Machine-learning estimates, not calculations

At the ML-estimated r²SCAN+rVV10 level, TmAu(110) [Pm-3m]/ZrO2(100) [Pca2_1] (remark: this method failed a lab check: work of separation) shows a W_sep of 1.8 J m-2.
According to ML-estimated r²SCAN+rVV10, Li2PdO2(001) [Immm]/Ba3P4(010) [Fdd2] has a W_sep of 0.7 J m-2.
According to ML-estimated r²SCAN+rVV10, WSi2(001) [I4/mmm]/CoSi(110) [P2_13] has a W_sep of 3.1 J m-2.
At the ML-estimated r²SCAN+rVV10 level, WB(112) [I4_1/amd]/BiOCl(001) [P4/nmm] (remark: this method failed a lab check: work of separation) shows a W_sep of 0.6 J m-2.
According to ML-estimated r²SCAN+rVV10, Fm-3m Ir(110) on P-4m2 InGaAs2(112) [zincblende (110)] (remark: this method failed a lab check: work of separation) has a W_sep of 3.2 J m-2.
According to ML-estimated r²SCAN+rVV10, LaRh(001) [Cmcm]/InTe(100) [Fm-3m] has a W_sep of 1.7 J m-2.
At the ML-estimated r²SCAN+rVV10 level, Fm-3m Ni(111) on R-3 YI3(0001) (remark: this method failed a lab check: work of separation) shows a W_sep of 0.5 J m-2.
At the ML-estimated r²SCAN+rVV10 level, TaS2(0001) [P6_3/mmc]/NdMg2(111) [Fd-3m] shows a W_sep of 2.4 J m-2.
At the ML-estimated r²SCAN+rVV10 level, TaAs(101) [I4_1md]/Li2S(111) [Fm-3m] (remark: this method failed a lab check: work of separation) shows a W_sep of 0.4 J m-2.
At the ML-estimated r²SCAN+rVV10 level, a Rh(001) coating on rutile-structured GeO2(101) (remark: this method failed a lab check: a work of adhesion's change between two substrates) shows a W_sep of 2.2 J m-2.
At the ML-estimated r²SCAN+rVV10 level, RhSi(111) [P2_13]/NbP(001) [I4_1md] shows a W_sep of 4.5 J m-2.
At the ML-estimated r²SCAN+rVV10 level, Ta5Si3(110) [I4/mcm]/PdCoO2(0001) [R-3m] shows a W_sep of 5.8 J m-2.
According to ML-estimated r²SCAN+rVV10, P21/c Co2Al9(001) on R-3m CuCrO2(01-12) (remark: this method failed a lab check: work of separation) has a W_sep of 1.9 J m-2.
At the ML-estimated r²SCAN+rVV10 level, SnS2(0001) [P-3m1]/Li3Sb(111) [Fm-3m] shows a W_sep of 0.7 J m-2.
According to ML-estimated r²SCAN+rVV10, P4/nmm LaCuOS(101) on R-3m RbLuSe2(10-14) has a W_sep of 1.1 J m-2.
According to ML-estimated r²SCAN+rVV10, Pm-3m PdCu3(100) on Fm-3m HfN(100) has a W_sep of 2.9 J m-2.
According to ML-estimated r²SCAN+rVV10, TiIr3(100) [Pm-3m]/LaTaO4(100) [P2_1/c] (remark: this method failed a lab check: work of separation) has a W_sep of 1.6 J m-2.
At the ML-estimated r²SCAN+rVV10 level, VB2(10-12) [P6/mmm]/Ag(100) [Fm-3m] shows a W_sep of 2.8 J m-2.
According to ML-estimated r²SCAN+rVV10, Rb2PtCl6(110) [Fm-3m]/BaTiO3(010) [Amm2] has a W_sep of 0.3 J m-2.
At the ML-estimated r²SCAN+rVV10 level, TmMg(110) [Pm-3m]/Ta6S(10-1) [C2/c] shows a W_sep of 2.8 J m-2.
At the ML-estimated r²SCAN+rVV10 level, PtSe2(0001) [P-3m1]/Fe3Al2Si3(001) [P-1] (remark: this method failed a lab check: work of separation) shows a W_sep of 1.4 J m-2.
At the ML-estimated r²SCAN+rVV10 level, Nb2C(011) [Pnma]/CaZrO3(010) [Pnma] (remark: this method failed a lab check: work of separation) shows a W_sep of 2.2 J m-2.
According to ML-estimated r²SCAN+rVV10, CaCrO4(100) [I4_1/amd]/InSiTe3(0001) [P-31m] has a W_sep of 0.3 J m-2.
According to ML-estimated r²SCAN+rVV10, LaOS(110) [Cmce]/ZnF2(101) [P4_2/mnm] has a W_sep of 0.8 J m-2.
At the ML-estimated r²SCAN+rVV10 level, Ti2O(0001) [P-3m1]/LuMg(111) [Pm-3m] shows a W_sep of 3.3 J m-2.
According to ML-estimated r²SCAN+rVV10, Sr(0001) [P6_3/mmc]/Zr5Te6(11-20) [P-3m1] has a W_sep of 1.4 J m-2.
According to ML-estimated r²SCAN+rVV10, CuAu3(100) [Pm-3m]/Si(110) [Fd-3m] (remark: this method failed a lab check: work of separation) has a W_sep of 2.7 J m-2.
According to ML-estimated r²SCAN+rVV10, WS2(0001) [P6_3/mmc]/RbSmSe2(0001) [R-3m] has a W_sep of 0.3 J m-2.
At the ML-estimated r²SCAN+rVV10 level, P-4m2 HgCdTe2(100) [zincblende (110)] on Pnma SrZrO3(001) shows a W_sep of 0.6 J m-2.
According to ML-estimated r²SCAN+rVV10, Pm-3m MgAu(111) on P4/nmm BiOCl(001) (remark: this method failed a lab check: work of separation) has a W_sep of 0.6 J m-2.
According to ML-estimated r²SCAN+rVV10, R-3m Bi2Te3(0001) on F-43m AlP(111)B has a W_sep of 0.4 J m-2.
According to ML-estimated r²SCAN+rVV10, YPd3(100) [Pm-3m]/ZrB2(10-11) [P6/mmm] has a W_sep of 3.7 J m-2.